crystal, symmetry, system, method, remark, result
AgSb2Se3Cl, "P2_1/m, No. 11", "P at the Cl position, in the growth that favours it most", ML-r2SCAN+rVV10 with HSE06 band edges, further charges may be stable, defect formation energy at mid-gap 1.26 eV
Ga4N3P, "Pmm2, No. 25", "Se at the P position, in the growth that favours it most", ML-r2SCAN+rVV10 with HSE06 band edges, further charges may be stable, defect formation energy at mid-gap 0.18 eV
GaInSb2, "P-4m2, No. 115", Zn at the Ga position, "an ML model of the study of a defect (r2SCAN+rVV10, against HSE06's band edges)", further charges may be stable, mid-gap defect formation energy in the most favourable chemical-potential limit 0.00 eV
Ga8As7Sb, "F-43m, No. 216", "Ga vacancy defect, in the growth that favours it most", ML-r2SCAN+rVV10 with HSE06 band edges, further charges may be stable, defect formation energy at mid-gap 2.28 eV
Al4GaP5, "Imm2, No. 44", "Fe at the Ga position, in the growth that favours it most", ML-r2SCAN with HSE06 band edges, further charges may be stable, defect formation energy at mid-gap 1.35 eV
GeNb2O6, C2/c, Ti on Nb's site, "an ML model of the study of a defect (r2SCAN, against HSE06's band edges, with one trapped carrier's self-interaction removed)", further charges may be stable, mid-gap defect formation energy in the most favourable chemical-potential limit 0.11 eV
Ti3Ba4O10, "Fmm2, No. 42", H in an interstitial position, "an ML model of the study of a defect (r2SCAN, against HSE06's band edges, with one trapped carrier's self-interaction removed)", further charges may be stable, mid-gap defect formation energy in the most favourable chemical-potential limit 0.35 eV
In2MgGeN4, "I-42m, No. 121", vanadium at the Ge position, "an ML model of the study of a defect (r2SCAN, against HSE06's band edges)", further charges may be stable, mid-gap defect formation energy in the most favourable chemical-potential limit -0.70 eV